Estimates, from a fitted model

Columns: ML-estimated refractive index; ML-estimated Debye characteristic temperature [kelvin]
Y2PdO4: 2.26 450
Rb2OsC6N6 (P-31m, no. 162): 1.56 170
BaHgPb4O10: 2.45 250
Sm3Y13O24: 1.92 460
TaNCl2: 2.25 180
K2InNiF7: 1.42 360
KAl3H6N2Se14: 2.39 180
BaH2SO5: 1.60 300
CdCuO2: 2.59 340
K3Si(OH)S3·H2O: 1.70 260
CsMgI3Br2: 1.90 100
Fe0.02Al1.98O3: 1.76 990
Cs2MnCl4 (Pnma, no. 62): 1.62 170
Zn0.95Cd0.05Te (F-43m, no. 216): 2.74 220
Na6Si2O7: 1.53 510
Be3Al2Ge6O18: 1.66 600
KCaP: 2.44 300
MgMn2Si2O7: 1.72 590
Pb0.82Cd0.18Cl2 (Fm-3m, no. 225): 2.09 150
Mn3CCl10: 1.70 190
K2WO6H4 (Pbca, no. 61): 1.58 250
Sr2ZrSi2O8: 1.74 480
NdGd2Tc2P3O16: 1.91 410
ReH4PO4: 1.68 280